Output of a DFT surrogate for real and hypothetical materials

With ML-r2SCAN+rVV10 shifted to the HSE06 gap, we obtain for HgAs4S8 (space group C2/c) a predicted E_onset − Eg of 0.193 eV.

With ML-r2SCAN shifted to the HSE06 gap, we obtain for SrHfBAs3O11 (space group C2/m) a predicted E_onset − Eg of 0.260 eV.

Calculations on Ba2PCl (space group R-3m) with ML-r2SCAN+rVV10 shifted to the HSE06 gap yield a predicted E_onset − Eg of 0.018 eV.

With ML-r2SCAN+rVV10 shifted to the HSE06 gap, we obtain for C12H8CdN10 (space group P21/c) a predicted E_onset − Eg of 0.047 eV.

Calculations on monoclinic HLa₂PbTe₅ (space group P2₁/c, monoclinic) with ML-r2SCAN+rVV10 shifted to the HSE06 gap yield a predicted E_onset − Eg of 0.309 eV.

Calculations on cubic F₆He₂SrZr (space group Fm3̄m, cubic) with ML-r2SCAN shifted to the HSE06 gap yield a predicted E_onset − Eg of 0.109 eV.

Calculations on Rb4SrCd3F12 (space group Im-3m) with ML-r2SCAN shifted to the HSE06 gap yield a predicted E_onset − Eg of 1.413 eV.

With ML-r2SCAN+rVV10 shifted to the HSE06 gap, we obtain for monoclinic C₁₂H₁₁N₃O (space group P2₁, monoclinic) a predicted E_onset − Eg of 0.052 eV.

With ML-r2SCAN shifted to the HSE06 gap, we obtain for trigonal H₈IrLaLi₂ (space group P3̄, trigonal) a predicted E_onset − Eg of 0.515 eV.

With ML-r2SCAN shifted to the HSE06 gap, we obtain for monoclinic F₂Ge₂Mg₅O₈ (space group C2/c, monoclinic) a predicted E_onset − Eg of 0.118 eV.

With ML-r2SCAN+U shifted to the HSE06 gap, we obtain for orthorhombic As₂Li₂O₈V (space group Pban, orthorhombic) a predicted E_onset − Eg of 0.321 eV.

Calculations on hexagonal Mo₂O₃Se (space group P6̄m2, hexagonal) with ML-r2SCAN+rVV10 shifted to the HSE06 gap yield a predicted E_onset − Eg of 0.967 eV.